Output of a DFT surrogate for materials that may not exist (not first-principles results).

| crystal | space group | case | method | result |
|---|---|---|---|---|
| intermetallic V₅Cu(010) slab | Cmmm, No. 65 | - | ML-RPBE | H adsorption energy (RPBE) -0.82 eV |
| BaTaS3 | P63/mmc | (10-12) surface | an ML model of the study of adsorption in HSE06+D4 (starting from r2SCAN's structures) | ΔE_ads of H (HSE06-D4) -0.11 eV |
| Mn₇Sb₉Ru₂(101) slab | Pnma, No. 62 | - | an ML model of the study of adsorption in HSE06+D4 (starting from r2SCAN's structures) | ΔE_ads of H (HSE06-D4) -0.57 eV |
| NbCrGe₂Ga₂(011̄1) slab | P3̄m1, No. 164 | - | ML-BEEF-vdW, on RPBE's structures | adsorption energy ΔE_ads of CO calculated with the BEEF-vdW functional -1.18 eV |
| niobium tungsten silicide NbWSi₃ | Cmcm, No. 63 | (010) slab | ML-r²SCAN | DFT-r2SCAN adsorption energy of atomic hydrogen -0.24 eV |
| strontium antimonide SrSb | Immm, No. 71 | (110) slab | ML-r²SCAN | DFT-r2SCAN adsorption energy of atomic hydrogen 0.00 eV |
| intermetallic TmPd₁₅In₄(110) slab | I4/mmm, No. 139 | - | ML-BEEF-vdW, on RPBE's structures | BEEF-vdW oxygen adsorption energy E_ads 0.68 eV |
| NaLuRu₆Ag₂B₂(123̄2) slab | R3m, No. 160 | - | ML-RPBE | O adsorption energy (RPBE) -0.74 eV |